Surrogate-model predictions

HfZrO4 in Pc, Al on Zr's site next to a vacancy of O, an ordered alloy | ML-estimated HSE06 | binding energy of the pair in charge state -3: -0.25 eV
fluorite CaF2, 1NN complex of Y occupying one Ca site with a single S atom replacing F | ML-HSE06 | binding energy (positive if they attract) (Fermi level at the conduction band's bottom): 0.33 eV
α-Al2O3, nearest-neighbour pair of a vacancy on the Al sublattice and Cu occupying one Al site | ML-predicted HSE06 | binding energy for Cu_Al(-2) + v_Al(-3) → Cu_Al–v_Al(-5): -1.71 eV
polar orthorhombic HfO2, Sn on Hf's site next to interstitial Li | ML-HSE06 | binding energy, neutral complex from neutral partners: 1.11 eV
A-type La2O3, substitutional Zr on the La site with one F atom in place of a host O atom as its nearest neighbour | estimated HSE06 | binding energy of the complex formed via F_O(+1) + Zr_La(+1) → F_O–Zr_La(+2): 0.17 eV
monoclinic ZrO2, Cl on O's site next to In on Zr's site | estimated HSE06 | neutral binding energy: 5.14 eV
hcp Co, H_Co-V_Co pair | surrogate r2SCAN | migration barrier: 0.62 eV
diamond cubic Si, Bi_Si substitutional defect immediately neighbouring the Cl_i defect | ML-HSE06 | binding energy (attraction positive) for Bi_Si(+1) + Cl_i(+1) → Bi_Si–Cl_i(+2): -0.37 eV
ZnSe in F-43m, C migration by the interstitial mechanism, zinc-blende, charge +2 | ML-estimated r2SCAN | migration barrier: 0.83 eV
SnO, interstitial Ta atoms, q = +4, tetragonal | ML-estimated HSE06 | energy barrier for diffusion (excluding formation): 1.32 eV
bulk 2H-WSe2, substitutional Sr on the W site paired with a single Cl atom replacing Se at nearest-neighbour distance | ML-estimated HSE06 (remark: shallow levels aren't counted) | energy of the 0/-1 transition above the valence band top: 0.47 eV
α-quartz SiO2, first-neighbour pair formed by Y substituting for Si and one Mg atom in place of a host Si atom | surrogate HSE06 | binding energy (attraction positive) for Mg_Si(-1) + Y_Si(-1) → Mg_Si–Y_Si(-2): 0.15 eV
InGaZnO4, Ta on interstitial sites in the +1 charge state, ordered crystalline | surrogate HSE06 | hopping barrier for long-range diffusion: 1.08 eV
CdTe in F-43m, S migration by the vacancy mechanism, zinc-blende, on Te's site, paired with a vacancy of Te, charge +2 | ML-predicted r2SCAN | migration enthalpy: 1.15 eV
rutile SnO2, Te at an O site beside S on the O site | ML-estimated HSE06 (remark: shallow levels aren't counted) | thermodynamic charge transition level (+6/+4) from the valence band: 0.57 eV
HfSiO4, diffusing Mo interstitials [0], zircon-type | ML-estimated r2SCAN | migration barrier: 0.94 eV